Surrogate-model predictions (not simulated directly).

We ran ML-HSE06 hybrid DFT on UZr3N4 (P2/c) and found that its predicted band gap is 0.00 eV.